ML-r²SCAN with HSE06 band edges predicts that the sulfur vacancy (VS) in monoclinic CdAl4S7 [C2/c, no. 15] (remark: further charges may be stable) has a transition level above valence band (0/-1) of 3.12 eV.
ML-DD-RSH-CAM gives N vacancy in C12H12Ag2N8Zn [P-421c] (remark: further charges may be stable) a transition level above valence band (0/-1) of 4.77 eV.
ML-r²SCAN+rVV10 with HSE06 band edges predicts that Li on Cd's site in Zn15Cd5Se12S8 [P-43m] (remark: further charges may be stable) has a transition level above valence band (0/-1) of 0.21 eV.
ML-r²SCAN with HSE06 band edges gives the nitrogen vacancy (VN) in chalcopyrite zinc germanium dinitride (remark: further charges may be stable) a transition level above valence band (0/-1) of 2.88 eV.
ML-r²SCAN with HSE06 band edges gives a lithium atom occupying a zinc lattice site (LiZn) in rhombohedral ZnAl10O16 [R3m, no. 160] (remark: further charges may be stable) a transition level above valence band (0/-1) of 1.33 eV.
ML-HSE06 predicts that the tellurium vacancy (VTe) in cubic AsTeCl [F-43m, no. 216] (remark: further charges may be stable) has a transition level above valence band (0/-1) of 1.08 eV.
ML-r²SCAN with HSE06 band edges gives the sodium vacancy (VNa) in alluaudite-type Na3In2(PO4)3 (remark: further charges may be stable) a transition level above valence band (0/-1) of 1.46 eV.
ML-DD-RSH-CAM predicts that Pb on S's site in PbLu2S4 [Pnma] (remark: further charges may be stable) has a transition level above valence band (0/-1) of 2.14 eV.
ML-r²SCAN+rVV10 with HSE06 band edges gives an arsenic atom occupying a sulfur lattice site (AsS) in monoclinic barium disulfide [C2/c, no. 15] (remark: further charges may be stable) a transition level above valence band (0/-1) of 1.54 eV.
ML-HSE06 predicts that N on As's site in GaAl3As4 [P-43m] (remark: further charges may be stable) has a transition level above valence band (0/-1) of 1.95 eV.
ML-HSE06 predicts that N on S's site in BiRhS [P213] (remark: further charges may be stable) has a transition level above valence band (0/-1) of 0.51 eV.
ML-HSE06 gives nitrogen on the indium site (NIn) in monoclinic In3GaCoSbPN4 [P21/m, no. 11] (remark: further charges may be stable) a transition level above valence band (0/-1) of 0.56 eV.